Surrogate-model predictions for known or invented materials (not simulated directly).

BaNiP2O7 (P21/c) by ML-r2SCAN+U -> average electron effective mass 37 m_0
stibiotantalite (TaSbO4) by ML-DFT (r2SCAN) -> ε∞ (r2SCAN) 5.32
HfNb3C3 (No. 221) by ML-DFT (r2SCAN) -> shear modulus of elasticity 165 GPa
ZnSc2F8 (No. 12) by ML-r2SCAN+rVV10 (remark: without LO-TO splitting) -> ω_max(Γ) 576 cm-1